Learned estimates of DFT results for known or invented materials (not first-principles results).

We ran ML-r2SCAN+U on LaMnSe3 (space group R-3c) and found that its spin polarization of the current is 100 %. We ran ML-DFT (r2SCAN) on Ti2Ag3Co (space group Amm2, orthorhombic) and found that its spin polarization of the current is 6 %. We ran ML-DFT (r2SCAN) on Cr2PdCu5 (space group Pbam, orthorhombic) and found that its spin polarization of the current is 11 %. We ran ML-r2SCAN+rVV10 on La2Y4V5Te16 (space group Cm) and found that its spin polarization of the current is 58 %. When Ti5Fe4 (space group P-3m1, trigonal) is calculated with ML-DFT (r2SCAN), the spin polarization of the current is 15 %. When Nb2CoRh3W6 (space group F-43m, cubic) is calculated with ML-DFT (r2SCAN), the spin polarization of the current is -6 %. When CaAlIrO6 (space group P-31c, trigonal) is calculated with ML-DFT (r2SCAN), the spin polarization of the current is 100 %. When Ni9InGe2 (space group P4/mmm, tetragonal) is calculated with ML-DFT (r2SCAN), the spin polarization of the current is 13 %. We ran ML-DFT (r2SCAN) on TbYCrSe4 (space group R-3m) (remark: 4f moments left out) and found that its spin polarization of the current is 98 %. We ran ML-DFT (r2SCAN) on MoZn4Ga2 (space group Cmmm) and found that its spin polarization of the current is 5 %. We ran ML-DFT (r2SCAN) on V3Pt (space group Fm-3m) and found that its spin polarization of the current is 8 %. We ran ML-DFT (r2SCAN) on Tm2Zr2Ni7Ge9 (space group Amm2, orthorhombic) (remark: 4f moments left out) and found that its spin polarization of the current is 9 %.